Crystal & Method & Remark & ε(0) \\
\hline
glassy Zn$_{0.63}$In$_{0.23}$Si$_{0.09}$Ga$_{0.05}$O$_{1.23}$ & ML-r2SCAN meta-GGA & a learned potential made the glass & 12.6 \\
glassy Ta$_{0.43}$Zr$_{0.27}$La$_{0.19}$Te$_{0.11}$O$_{2.12}$ & ML-r2SCAN meta-GGA & a learned potential made the glass & 20.7 \\